Machine-learning estimates, not calculations

ML-HSE predicts that an Al–As defect pair (Al_{Hf}–As_{Hf}) in baddeleyite-type HfO2 has a complex binding energy for (Al_{Hf}–As_{Hf})^{-2} formed from Al_{Hf}^{-1} + As_{Hf}^{-1} (> 0 is attractive) of 0.11 eV.
estimated HSE gives Ti on Zr's site next to interstitial F in HfZrO4 (Pc) (an ordered alloy) a complex binding energy for neutral pair from neutral constituents (> 0 is attractive) of 0.22 eV.
ML-HSE gives S on O's site next to interstitial C in beta-Ga2O3 (C2/m) a complex binding energy for (S_{O}–C_{i})^{+2} formed from S_{O}^{0} + C_{i}^{+2} (> 0 is attractive) of -0.02 eV.
ML-estimated HSE gives an Al–O defect pair (Al_{C}–O_{C}) in 4H-SiC a complex binding energy for Fermi level in the middle of the gap (> 0 is attractive) of 1.58 eV.
ML-predicted HSE predicts that a Ti–Be defect pair (Ti_{Al}–Be_{i}) in theta-Al2O3 has a complex binding energy for neutral pair from neutral constituents (> 0 is attractive) of 0.75 eV.
ML-predicted HSE predicts that Ga on As's site next to interstitial Mn in zinc-blende GaAs (F-43m) has a complex binding energy for (Ga_{As}–Mn_{i})^{0} formed from Ga_{As}^{-1} + Mn_{i}^{+1} (> 0 is attractive) of 1.59 eV.
ML-predicted HSE gives a Be–Ti defect pair (Be_{Zn}–Ti_{Zn}) in wurtzite ZnO a complex binding energy for (Be_{Zn}–Ti_{Zn})^{+2} formed from Be_{Zn}^{0} + Ti_{Zn}^{+2} (> 0 is attractive) of 0.13 eV.
ML-predicted HSE predicts that an Al–Cl defect pair (Al_{Ga}–Cl_{N}) in alpha-GaN has a complex binding energy for Fermi level in the middle of the gap (> 0 is attractive) of 0 eV.
surrogate HSE gives an In–Sr defect pair (In_{Zr}–Sr_{Zr}) in baddeleyite (ZrO2) a complex binding energy for (In_{Zr}–Sr_{Zr})^{-3} formed from In_{Zr}^{-1} + Sr_{Zr}^{-2} (> 0 is attractive) of -0.23 eV.
ML-HSE gives a B–C defect pair (B_{Al}–C_{Al}) in wurtzite AlN (P6_3mc, no. 186) a complex binding energy for neutral pair from neutral constituents (> 0 is attractive) of 0.78 eV.
surrogate HSE predicts that C on Si's site next to interstitial C in α-quartz SiO2 (P3221) has a complex binding energy for (C_{Si}–C_{i})^{+1} formed from C_{Si}^{0} + C_{i}^{+1} (> 0 is attractive) of 2.42 eV.
surrogate HSE predicts that a Fe–K defect pair (Fe_{i}–K_{i}) in cubic In2O3 has a complex binding energy for neutral pair from neutral constituents (> 0 is attractive) of 0.13 eV.